Surrogate-model predictions

We ran ML-predicted r2SCAN meta-GGA on As(i) migration in monoclinic zirconia in P21/c, No. 14 (charge state +3) and found that its migration barrier is 3.05 eV. When the Li–vacancy pair moving on the C sublattice in 4H-silicon carbide in P63mc, No. 186 (charge state +1) is calculated with ML-predicted r2SCAN meta-GGA, the migration barrier is 4 eV. We ran surrogate r2SCAN meta-GGA on the S–vacancy pair moving on the Se sublattice in zinc-blende ZnSe in F-43m, No. 216 (charge state +2) and found that its migration barrier is 1.53 eV. When C(i) migration in θ-alumina in C2/m, No. 12 (charge state +4) is calculated with estimated r2SCAN meta-GGA, the migration barrier is 1.72 eV.